Estimated by a model fitted to DFT

surrogate r2SCAN+rVV10 predicts that cubic RuAl(111)/cubic InP(111)B (remark: this method failed a lab check: work of separation) has a work per unit area to separate the interface into two free surfaces of 4.76 J/m2.